Machine-learning estimates, not calculations

surrogate HSE06 predicts that a complex of Ca substituting for Hf and a N_i interstitial in monoclinic HfO2 (P21/c) has a binding energy (positive if they attract) (Fermi level at the host's own trapped hole's level) of 1.04 eV. ML-estimated HSE06 predicts that Sr on the Zr sublattice adjacent to Be at a site normally held by Hf in Hf0.5Zr0.5O2 in hafnia's polar orthorhombic form, with Hf and Zr in alternate (001) planes has a binding energy of the pair in charge state 0 of 2.14 eV. estimated HSE06 predicts that a complex of Cu substituting for Si and the Zr-on-Si substitution at nearest-neighbour separation in α-quartz SiO2 has a binding energy of the pair in charge state -3 of 0.4 eV. ML-predicted HSE06 predicts that a nearest-neighbor pair of a K interstitial and P at a Si site in 4H-SiC (P63mc) has a neutral binding energy of 0.26 eV. ML-HSE06 predicts that the nearest-neighbour pair of the C-on-N substitution and the Fe_Al substitutional defect in wurtzite AlN has a binding energy (positive if they attract) (Fermi level at mid-gap) of 0.36 eV. estimated HSE06 gives an oxygen vacancy next to an extra, interstitial beryllium atom in θ-Al2O3 a binding energy (attraction positive) for v_O(0) + Be_i(+2) → v_O–Be_i(+2) of 0.91 eV. ML-predicted HSE06 predicts that Si substituting for W next to Zn in place of one W atom in bulk 2H-WS2 has an energy gain upon Si_W(-1) + Zn_W(-1) → Si_W–Zn_W(-2) of 0.29 eV. ML-estimated HSE06 predicts that substitutional cadmium on the indium sublattice paired with chlorine at an oxygen site in bixbyite In2O3 (Ia-3) has a pair binding energy for a Fermi level at the host's own trapped hole's level of 0.09 eV. ML-predicted HSE06 gives Y on Ga's site next to a vacancy of Ga in CuAu-type InGaAs2 (an ordered alloy) a binding energy (Fermi level at mid-gap) of 0.32 eV. ML-predicted HSE06 gives Ga substituting for O immediately neighbouring a single Ca atom replacing Si in sinoite (Si2N2O) a binding energy (positive if they attract) (Ca_Si(-2) + Ga_O(+1) → Ca_Si–Ga_O(-1)) of 3.16 eV. surrogate HSE06 predicts that an interstitial Co atom directly beside Pt substituting for Si in silicon has a Fermi-level-dependent binding energy at mid-gap of 0.72 eV. estimated HSE06 predicts that a complex of fluorine substituting for oxygen and titanium at an yttrium site in cubic Y2O3 has a pair binding energy for a Fermi level at the conduction band's bottom of 0.05 eV. estimated HSE06 gives Ag replacing an In atom paired with P replacing a Zn atom in InGaZnO4 (P2/m) (an ordered alloy) a binding energy (positive if they attract) (between neutral defects) of 4.54 eV. ML-estimated HSE06 predicts that one In atom in place of a host Ca atom in the first coordination shell of an interstitial N atom in fluorite CaF2 has a pair binding energy (In_Ca(+1) + N_i(+2) → In_Ca–N_i(+3)) of -0.7 eV. ML-estimated HSE06 gives one O atom in place of a host Hf atom as a nearest neighbour of the As_Hf substitutional defect in hafnon (HfSiO4) a binding energy of the complex formed via As_Hf(+1) + O_Hf(+2) → As_Hf–O_Hf(+3) of -0.17 eV. surrogate HSE06 predicts that the nearest-neighbour pair of a single In atom replacing Ga and C at an interstitial site in zinc-blende GaAs (F-43m) has a binding energy for all-neutral constituents of 0.17 eV. ML-predicted HSE06 predicts that C on N's site next to interstitial Mn in h-BN has a binding energy (positive if they attract) (C_N(0) + Mn_i(+1) → C_N–Mn_i(+1)) of 3.08 eV. ML-predicted HSE06 predicts that Ti substituting for Al paired with As occupying one Al site at nearest-neighbour distance in rhombohedral LaAlO3 has a pair binding energy at total charge 0 of 0.14 eV. ML-estimated HSE06 predicts that a complex of Cl in place of one N atom and Y substituting for Ga in wurtzite GaN has an energy lowering upon pairing, Cl_N(0) + Y_Ga(0) → Cl_N–Y_Ga(0) of 0.14 eV. estimated HSE06 predicts that a Zn_Ge substitution next to a Cu interstitial in diamond-cubic Ge has a binding energy when E_F lies at the valence band's top of 0.77 eV. surrogate HSE06 gives Nb substituting for Mo paired with one Na atom in an interstitial position at nearest-neighbour distance in 2H-MoS2 a binding energy (positive if they attract) (between neutral defects) of 1.82 eV. ML-predicted HSE06 gives the Se_Si-C_i pair in zinc-blende SiGe (F-43m) (an ordered alloy) a binding energy of the complex formed via Se_Si(0) + C_i(0) → Se_Si–C_i(0) of 1.6 eV. ML-predicted HSE06 gives a Fe atom at an interstitial site beside substitutional Si on the Ge sublattice in α-quartz GeO2 an energy lowering upon pairing, Si_Ge(0) + Fe_i(0) → Si_Ge–Fe_i(0) of 0.03 eV. ML-predicted HSE06 predicts that C on Zr's site next to a vacancy of O in monoclinic ZrO2 has a binding energy for all-neutral constituents of 1.8 eV. ML-estimated HSE06 predicts that the first-neighbour pair formed by the Zn interstitial and a single H interstitial in wurtzite ZnO has a binding energy of the complex formed via H_i(+1) + Zn_i(+2) → H_i–Zn_i(+3) of -0.88 eV. ML-HSE06 gives the 1NN complex of Si occupying one Sc site with the P-on-O substitution in bixbyite Sc2O3 a reaction energy gain for P_O(+1) + Si_Sc(+1) → P_O–Si_Sc(+2) of 1.35 eV. estimated HSE06 predicts that the Mg_B-Ni_i pair in cubic BAs (F-43m) has a binding energy (positive if they attract) (Mg_B(-1) + Ni_i(0) → Mg_B–Ni_i(-1)) of 0.21 eV. ML-HSE06 predicts that the Ca_Sn-La_Sn pair in rutile SnO2 has a charge-conserving binding energy for Ca_Sn(0) + La_Sn(-1) → Ca_Sn–La_Sn(-1) of 0.95 eV. ML-predicted HSE06 gives a Na interstitial beside substitutional C on the O sublattice in rock-salt MgO a binding energy (positive if they attract) (C_O(+6) + Na_i(+1) → C_O–Na_i(+7)) of -1.97 eV. ML-estimated HSE06 gives a nearest-neighbor pair of a F_i interstitial and As substituting for C in C (Fd-3m) a binding energy (positive if they attract) (between neutral defects) of 5.98 eV. surrogate HSE06 gives F on O's site next to Ge on Ti's site in anatase (TiO2) a complex binding energy with E_F at the host's own trapped hole's level of 0.02 eV. surrogate HSE06 predicts that an extra, interstitial Cr atom beside a Mg_Ga substitution in zinc-blende GaP (F-43m) has a binding energy (attraction positive) for Mg_Ga(-1) + Cr_i(0) → Mg_Ga–Cr_i(-1) of 0.24 eV.